Estimated by a model fitted to DFT

| compound | theory | remark | work of separation (WoS) [J m-2] |
|---|---|---|---|
| fcc Pt (110) on top of orthorhombic CaBr$_{2}$ (010) | ML-r2SCAN+rVV10 | this method failed a lab check: work of separation | 0.92 |
| bcc Li (110) on top of orthorhombic Cr$_{3}$C$_{2}$ (001) | ML-r2SCAN+rVV10 | - | 2.14 |
| Pnma GaO2H(100) on R3m GeTe(11-20) | ML-r2SCAN+rVV10 | - | 0.43 |
| P6/mmm NbB2(0001) on P4/mcc NbTe4(111) | ML-r2SCAN+rVV10 | - | 2.86 |
| monoclinic TiO (20-1) on top of chalcopyrite CuAlTe$_{2}$ (001) | ML-r2SCAN+rVV10 | this method failed a lab check: work of separation | 1.21 |
| rhombohedral As (0001) on top of hexagonal ScB$_{2}$ (0001) | ML-r2SCAN+rVV10 | - | 1.84 |
| A15 Nb$_{3}$Te (111) on top of fcc Pt (111) | ML-r2SCAN+rVV10 | - | 5.08 |
| tetragonal CoPt (001) on top of hexagonal WC (10-10) | ML-r2SCAN+rVV10 | - | 4.92 |
| P63/mmc Hf(10-10) on I4/mcm Ta2Ni(211) | ML-r2SCAN+rVV10 | - | 4.53 |
| fcc Pd (100) on top of orthorhombic Y$_{4}$C$_{5}$ (010) | ML-r2SCAN+rVV10 | - | 3.69 |
| hexagonal NdGa$_{2}$ (10-12) on top of hexagonal TaB$_{2}$ (10-11) | ML-r2SCAN+rVV10 | - | 2.32 |
| trigonal MgCl$_{2}$ (0001) on top of zircon-type CaCrO$_{4}$ (100) | ML-r2SCAN+rVV10 | - | 0.24 |
| Pm-3m ErMg(100) on Cmc21 Ge2ON2(110) | ML-r2SCAN+rVV10 | this method failed a lab check: work of separation | 3.84 |
| I4/mmm BaO2(110) on R-3 Y6WO12(11-20) | ML-r2SCAN+rVV10 | - | 1.1 |
| orthorhombic ZrSi (010) on top of tetragonal CaMoO$_{4}$ (001) | ML-r2SCAN+rVV10 | this method failed a lab check: work of separation | 1.12 |
| tetragonal Zr$_{3}$Si (110) on top of C15 HfMo$_{2}$ (110) | ML-r2SCAN+rVV10 | - | 4.55 |
| tetragonal Sn (110) on top of tetragonal TiAl (110) | ML-r2SCAN+rVV10 | - | 2.03 |
| orthorhombic IrSi (101) on top of tetragonal GeO$_{2}$ (110) | ML-r2SCAN+rVV10 | this method failed a lab check: work of separation | 1.24 |
| tetragonal WSi$_{2}$ (001) on top of fluorite-type HgF$_{2}$ (100) | ML-r2SCAN+rVV10 | this method failed a lab check: work of separation | 3.49 |
| cubic Mo$_{3}$Ge (100) on top of tetragonal AgTaF$_{6}$ (001) | ML-r2SCAN+rVV10 | this method failed a lab check: work of separation | 1.55 |
| P63/mcm Ta5N6(0001) on P63/mmc Cd(0001) | ML-r2SCAN+rVV10 | - | 1.91 |
| rhombohedral GeTe (11-20) on top of hexagonal CrSi$_{2}$ (10-10) | ML-r2SCAN+rVV10 | - | 1.94 |
| hexagonal Ru (10-11) on top of orthorhombic W$_{2}$C (010) | ML-r2SCAN+rVV10 | - | 5.52 |
| hexagonal Ni$_{3}$N (10-11) on top of rock-salt InTe (111) | ML-r2SCAN+rVV10 | - | 2.47 |